* Li6H2O2F4 (P21/c): ML-r2SCAN+rVV10 C11 78 GPa
* Na<sub>3</sub>Ga(PO<sub>4</sub>)<sub>2</sub> (P-1): ML-r2SCAN C11 92 GPa
* C<sub>6</sub>H<sub>4</sub>CoIn<sub>4</sub>O<sub>2</sub> (P2<sub>1</sub>2<sub>1</sub>2<sub>1</sub>): ML-r2SCAN+rVV10 C11 93 GPa
* Nb<sub>10</sub>Zn<sub>3</sub>Cu<sub>3</sub> (P4/mmm): ML-r2SCAN C11 222 GPa
* CsRhH<sub>4</sub> (R-3m): ML-r2SCAN C11 56 GPa
* Y3Zn16Mo6Pd3 (P4/mmm): ML-r2SCAN C11 216 GPa
* SrCd2F8 (I-4): ML-r2SCAN C11 84 GPa
* RbBe2(BO3)F2 (P-1): ML-r2SCAN C11 188 GPa